Estimates, from a fitted model

ML-estimated bulk modulus B [GPa]:
Mg1 Sb3 Zr5 100
Fe3 Ge1 Mo3 220
Gd2Zn2O7 150
C2 Ge13 90
Ba3 Bi6 Ni2 S14 42
Cr4 La1 Li1 Te8 53
NaV(SiS3)2 36
NiBr 27
Cr1 O2 Zn1 140
As2 Ca1 O4 38
O6 Tb1 26
Ag1 Cl1 F7 Pb1 V1 35
Ge12 Nd1 Ru4 130
Cd2 Sn1 46
ordered Ba₀.₅Ca₀.₅O 90
F1 O4 Pr1 S1 78